Surrogate-model predictions for materials that may not exist:

With ML-r2SCAN meta-GGA, we obtain for PbAl$_4$O$_7$ [Pmn2$_1$, No. 31] (remark: without LO-TO splitting) a top optical phonon of 965 cm⁻¹. With ML-r²SCAN+U+rVV10, we obtain for Dy$_2$FeAsO$_7$ [Imma, No. 74] (remark: without LO-TO splitting) a top optical phonon of 767 cm⁻¹. Calculations on Sr2CuAsN [P21/m] with ML-r2SCAN meta-GGA (remark: without LO-TO splitting) yield a top optical phonon of 586 cm⁻¹. Calculations on Li2CuAsS4 [I-4] with ML-r2SCAN meta-GGA (remark: without LO-TO splitting) yield a top optical phonon of 407 cm⁻¹. With ML-r²SCAN+rVV10, we obtain for Rh$_3$PbF$_7$ [P1, No. 1] (remark: without LO-TO splitting) a top optical phonon of 520 cm⁻¹. With ML-r²SCAN+rVV10, we obtain for C12H25NO5 [P1] (remark: without LO-TO splitting) a top optical phonon of 3193 cm⁻¹. With ML-r²SCANh, we obtain for NaTlTe2 [Pna21] (remark: without LO-TO splitting) a top optical phonon of 180 cm⁻¹. Calculations on LiReO$_4$ [I4$_1$/acd, No. 142] with ML-r2SCAN meta-GGA (remark: without LO-TO splitting) yield a top optical phonon of 1009 cm⁻¹. With ML-r²SCAN+U, we obtain for La$_3$Co$_2$ScO$_9$ [Pmm2, No. 25] (remark: without LO-TO splitting) a top optical phonon of 729 cm⁻¹. With ML-r2SCAN meta-GGA, we obtain for Sr2C3 [Fdd2] (remark: without LO-TO splitting) a top optical phonon of 1707 cm⁻¹. With ML-r2SCAN meta-GGA, we obtain for Sn$_3$Li$_3$P$_2$S$_8$ [P1, No. 1] (remark: without LO-TO splitting) a top optical phonon of 542 cm⁻¹. Calculations on Mg$_2$MoO$_5$ [C2/m, No. 12] with ML-r²SCAN+U (remark: without LO-TO splitting) yield a top optical phonon of 990 cm⁻¹. With ML-r²SCAN0, we obtain for TaAl2InNiF16 [P1] (remark: without LO-TO splitting) a top optical phonon of 771 cm⁻¹. With ML-r2SCAN meta-GGA, we obtain for Ni(HSeO$_3$)$_2$ [P2$_1$/c, No. 14] (remark: without LO-TO splitting) a top optical phonon of 3169 cm⁻¹. With ML-PBEsol+U, we obtain for PtCrGeO$_6$ [Ibam, No. 72] (remark: without LO-TO splitting) a top optical phonon of 755 cm⁻¹. Calculations on CaPdAl$_2$ [Cmcm, No. 63] with ML-r2SCAN meta-GGA (remark: without LO-TO splitting) yield a top optical phonon of 319 cm⁻¹. Calculations on SrCuTe$_2$O$_8$ [C2, No. 5] with ML-r2SCAN meta-GGA (remark: without LO-TO splitting) yield a top optical phonon of 765 cm⁻¹. Calculations on Ba$_3$Pr$_3$Cr$_3$Sb$_5$O$_{24}$ [Cm, No. 8] with ML-r2SCAN meta-GGA (remark: without LO-TO splitting) yield a top optical phonon of 766 cm⁻¹. Calculations on Ba3Sr2Sb3P2F35 [P21/c] with ML-r2SCAN meta-GGA (remark: without LO-TO splitting) yield a top optical phonon of 859 cm⁻¹. Calculations on TbTlVS4 [R-3] with ML-r²SCAN+rVV10 (remark: without LO-TO splitting) yield a top optical phonon of 382 cm⁻¹. With ML-r2SCAN meta-GGA, we obtain for MgZn$_3$(SiO$_3$)$_4$ [R$\bar{3}$, No. 148] (remark: without LO-TO splitting) a top optical phonon of 943 cm⁻¹. Calculations on BeGeO$_3$ [Pbca, No. 61] with ML-r2SCAN meta-GGA (remark: without LO-TO splitting) yield a top optical phonon of 1045 cm⁻¹. With ML-r2SCAN meta-GGA, we obtain for Sc7O8 [P-3m1] (remark: without LO-TO splitting) a top optical phonon of 580 cm⁻¹. With ML-r²SCAN+rVV10, we obtain for Ge$_{12}$H$_{10}$Cl$_2$HgN$_2$O$_4$ [P$\bar{1}$, No. 2] (remark: without LO-TO splitting) a top optical phonon of 2975 cm⁻¹. With ML-r2SCAN meta-GGA, we obtain for SrLi$_4$AlAsO$_7$ [Pna2$_1$, No. 33] (remark: without LO-TO splitting) a top optical phonon of 870 cm⁻¹. With ML-r2SCAN meta-GGA, we obtain for Pb$_2$UMnO$_8$ [P2$_1$/c, No. 14] (remark: without LO-TO splitting) a top optical phonon of 745 cm⁻¹. Calculations on Ge(TeH$_3$)$_2$ [P2$_1$/c, No. 14] with ML-r2SCAN meta-GGA (remark: without LO-TO splitting) yield a top optical phonon of 2564 cm⁻¹. With ML-r2SCAN meta-GGA, we obtain for Ta$_6$Ti$_2$Nb$_5$B$_2$W$_2$ [P3m1, No. 156] (remark: without LO-TO splitting) a top optical phonon of 517 cm⁻¹. With ML-r²SCAN+rVV10, we obtain for LiMgS$_2$ [P6$_3$/mmc, No. 194] (remark: without LO-TO splitting) a top optical phonon of 449 cm⁻¹. With ML-r2SCAN meta-GGA, we obtain for Ta$_3$H$_{24}$C$_{16}$N$_3$O$_8$ [P$\bar{1}$, No. 2] (remark: without LO-TO splitting) a top optical phonon of 3297 cm⁻¹. Calculations on CsBiCl$_{14}$ [P1, No. 1] with ML-r²SCAN+rVV10 (remark: without LO-TO splitting) yield a top optical phonon of 420 cm⁻¹. With ML-r²SCAN+rVV10, we obtain for NH4NaAsO3V·H2O [Pc] (remark: without LO-TO splitting) a top optical phonon of 3524 cm⁻¹.